{"compound": "C6H9NO6", "space_group": "P-6", "method": "ML-PBE0", "predicted bandgap energy [eV]": 6.6}
{"compound": "amorphous 75.4Bi2O3·24.6SiO2", "method": "ML-DFT-r2SCAN", "remark": "a learned potential made the glass", "static dielectric constant": 24}
{"compound": "(SF3)(IF4)", "space_group": "P212121", "method": "ML-rev-vdW-DF2", "predicted bandgap energy [eV]": 3.4}
{"compound": "Y2Ir3Al2", "space_group": "C2/m", "method": "ML-DFT-r2SCAN", "formation enthalpy [eV/atom]": -1.0}